Surrogate-model predictions

With ML-r2SCAN+rVV10, we obtain for CeO2(110) covered by TiAl(101) (remark: this method failed a lab check: a work of adhesion's change between two substrates) a work of separation of 2.3 J/m².

Calculations on cubic LaB6(111) on top of cubic Ag(110) with ML-r2SCAN+rVV10 yield a work of separation of 1.4 J/m².

Calculations on Ni2B(101) covered by Bi(0001) with ML-r2SCAN+rVV10 (remark: this method has passed no lab check, and failed one on pairs that react) yield a work of separation of 1.9 J/m².

Calculations on SrSnO3(001) covered by NiAl(110) with ML-r2SCAN+rVV10 (remark: this method failed a lab check: a work of adhesion's change between two substrates) yield a work of separation of 2.1 J/m².

With ML-r2SCAN+rVV10, we obtain for cubic PbTe(110) on top of orthorhombic YBO3(100) a work of separation of 1 J/m².

Calculations on F-43m TiNiSn(110) on Fddd Ag2SO4(011) with ML-r2SCAN+rVV10 yield a work of separation of 2.1 J/m².

Calculations on R-3m NaInS2(10-14) on Pnma LaCrO3(001) with ML-r2SCAN+rVV10 yield a work of separation of 0.8 J/m².

With ML-r2SCAN+rVV10, we obtain for orthorhombic CdP2(010) on top of monoclinic ScNbO4(010) a work of separation of 0.6 J/m².

Calculations on hexagonal FeSn(0001) on top of cubic Th(111) with ML-r2SCAN+rVV10 yield a work of separation of 3 J/m².

Calculations on Pa-3 CuS2(100) on Pa-3 PdAs2(100) with ML-r2SCAN+rVV10 yield a work of separation of 1.2 J/m².

Calculations on hexagonal AgAlO2(10-10) on top of orthorhombic Ba2In2O5(100) with ML-r2SCAN+rVV10 yield a work of separation of 1.3 J/m².

With ML-r2SCAN+rVV10, we obtain for polar orthorhombic hafnia-type ZrO2(100) covered by Al(111) (remark: this method failed a lab check: a work of adhesion's change between two substrates) a work of separation of 1.3 J/m².

Calculations on Fm-3m Al(100) on Pbca ZnSb(100) with ML-r2SCAN+rVV10 (remark: this method failed a lab check: work of separation) yield a work of separation of 0.9 J/m².

With ML-r2SCAN+rVV10, we obtain for Im-3m Mo(110) on Pa-3 PtAs2(110) (remark: this method failed a lab check: work of separation) a work of separation of 3.6 J/m².

With ML-r2SCAN+rVV10, we obtain for tetragonal W5Si3(100) on top of orthorhombic CrB(111) a work of separation of 3 J/m².

Calculations on P6/mmm CoSn(0001) on P6/mmm SrPd5(0001) with ML-r2SCAN+rVV10 yield a work of separation of 3.9 J/m².

Calculations on orthorhombic CaSO4(100) on top of tetragonal MgF2(110) with ML-r2SCAN+rVV10 yield a work of separation of 1.1 J/m².

Calculations on Fm-3m ScB12(111) on P6/mmm SrPd5(10-10) with ML-r2SCAN+rVV10 yield a work of separation of 4 J/m².

With ML-r2SCAN+rVV10, we obtain for hexagonal Pm(0001) on top of hexagonal Ru(0001) a work of separation of 3.9 J/m².

With ML-r2SCAN+rVV10, we obtain for cubic DyH2(111) on top of cubic PbTe(100) (remark: this method failed a lab check: work of separation) a work of separation of 0.9 J/m².

With ML-r2SCAN+rVV10, we obtain for rhombohedral Tl2O(0001) on top of trigonal SrZn2P2(0001) a work of separation of 0.5 J/m².

With ML-r2SCAN+rVV10, we obtain for R-3m CdCN2(11-20) on Fd-3m C(110) a work of separation of 1.3 J/m².

With ML-r2SCAN+rVV10, we obtain for cubic Pd13Te3(100) on top of tetragonal BaHCl(001) (remark: this method failed a lab check: work of separation) a work of separation of 0.7 J/m².

With ML-r2SCAN+rVV10, we obtain for orthorhombic IrGe(101) on top of hexagonal MoC(10-10) a work of separation of 3.6 J/m².